Surrogate-model predictions

ML-r2SCAN+rVV10 run on niobium monoxide-type NbO (110)/K (110) interface (remark: this method has passed no lab check, and failed one on pairs that react) finished: work of separation = 0.91 J m⁻²
ML-r2SCAN+rVV10 run on NaCl-type PaAs (100) covered by hexagonal Be (101̄0) finished: work of separation = 1.99 J m⁻²
ML-r2SCAN+rVV10 run on orthorhombic SrN₆ (001) covered by body-centered cubic V (100) (remark: this method failed a lab check: work of separation) finished: work of separation = 4.02 J m⁻²
ML-r2SCAN+rVV10 run on orthorhombic Pd₇Se₄ (010) covered by rhombohedral Pt₂Te₃ (0001) finished: work of separation = 1.16 J m⁻²
ML-r2SCAN+rVV10 run on hexagonal Na₃As (0001) covered by tetragonal ZrS (001) (remark: this method failed a lab check: work of separation) finished: work of separation = 0.31 J m⁻²
ML-r2SCAN+rVV10 run on tetragonal TaRu (111) covered by bcc Cr (111) finished: work of separation = 4.4 J m⁻²
ML-r2SCAN+rVV10 run on trigonal ZrS₂ (0001) covered by rhombohedral RbNdSe₂ (0001) finished: work of separation = 0.42 J m⁻²
ML-r2SCAN+rVV10 run on tetragonal CdZnTe₂ (112) [zincblende (110)] covered by zircon-type ZrSiO₄ (110) finished: work of separation = 0.53 J m⁻²
ML-r2SCAN+rVV10 run on Im-3m W(111) on P-3m1 SnSe2(0001) (remark: this method failed a lab check: work of separation) finished: work of separation = 2.96 J m⁻²
ML-r2SCAN+rVV10 run on C-type Lu₂Si₂O₇ (110) covered by antifluorite Na₂O (111) finished: work of separation = 1.04 J m⁻²
ML-r2SCAN+rVV10 run on hexagonal CdSe (101̄0) covered by orthorhombic BeSiN₂ (100) finished: work of separation = 1.34 J m⁻²
ML-r2SCAN+rVV10 run on orthorhombic InSbS₃ (001) covered by trigonal Ta₂C (101̄0) (remark: this method failed a lab check: work of separation) finished: work of separation = 3.6 J m⁻²
ML-r2SCAN+rVV10 run on cubic Ge (100) covered by 3C-Ag (110) (remark: this method failed a lab check: work of separation) finished: work of separation = 1.78 J m⁻²
ML-r2SCAN+rVV10 run on orthorhombic BaZnF₄ (010) covered by tetragonal Nb₃B₂ (111) (remark: this method failed a lab check: work of separation) finished: work of separation = 0.87 J m⁻²
ML-r2SCAN+rVV10 run on Fm-3m ErSb(100) on Pnma TiB(101) finished: work of separation = 2.38 J m⁻²
ML-r2SCAN+rVV10 run on P63/mmc AuSn(10-10) on I-42d MgGeAs2(001) (remark: this method failed a lab check: work of separation) finished: work of separation = 1.29 J m⁻²